formula  space group  method  remark  result
β-Al0.25Ga1.75O3/β-Ga2O3 on β-Al0.5In0.5GaO3(−201)  -  an ML model of a dielectric-dependent hybrid with spin–orbit coupling  this method failed a lab check  conduction band offset (β-Ga$_{2}$O$_{3}$ relative to β-Al$_{0.25}$Ga$_{1.75}$O$_{3}$) -0.16 eV
BiLu$_{0.5}$Sc$_{0.5}$O$_{3}$–KNbO$_{3}$ heterointerface on SrZr$_{0.5}$Ti$_{0.5}$O$_{3}$(001)  -  an ML model of a dielectric-dependent hybrid with spin–orbit coupling  this method failed a lab check  conduction band offset (KNbO$_{3}$ relative to BiSc$_{0.5}$Lu$_{0.5}$O$_{3}$) -1.37 eV
thallium aluminum sulfide TlAlS$_{2}$  P4$_{2}$/m, #84  ML-evGW0  -  predicted band gap 3.30 eV
a-P$_{6}$Sb$_{10}$Se$_{62}$Si$_{22}$  -  ML-HSE06  a learned potential made the glass  predicted energy gap excluding band tails 2.58 eV
CsScMgTe3  Cmcm  ML-r²SCAN+rVV10  -  G 14.4 GPa
In$_{5}$GeP$_{3}$Te  P1, #1  ML-r²SCAN+rVV10  -  isotope-pure κ$_{ph}$ at room temperature, averaged over directions (BTE, r2SCAN) 9.4 W/m·K
silver manganese chromium selenide Ag$_{2}$MnCr$_{2}$Se$_{6}$  C2/m, #12  ML-r2SCAN  -  bulk elastic modulus 46.2 GPa
La5P4F  I4  ML-r²SCAN+rVV10  -  bulk elastic modulus 74 GPa